Learned estimates of DFT results for real and hypothetical materials

Calculations on Rh4 Sc1 Zr3 (#139) with ML-DFT (LDA) yield a bulk elastic modulus of 186 GPa. With ML-DFT (r2SCAN), we obtain for F1 N1 Sr2 (#166) a high-frequency dielectric constant of 4.16. With ML-DFT (r2SCAN), we obtain for Al1 La4 Sn3 (#25) an unscreened plasma frequency of 2.27 eV. Calculations on In0.3125Ga0.6875Sb/Hg0.125Zn0.375Cd0.5Se0.5625Te0.4375 on InP(001) with ML-HSE06 + SOC (remark: this method failed a lab check) yield a conduction-band edge of the second layer above that of the first layer of -0.39 eV.